Machine-learning estimates, not calculations

Crystal	System	Functional	Remark	Ε(+1/-1) above the valence band maximum [eV]
4H-SiC	one Ga atom in place of a host Si atom paired with substitutional Te on the C site at nearest-neighbour distance	estimated HSE06	shallow levels aren't counted	2.86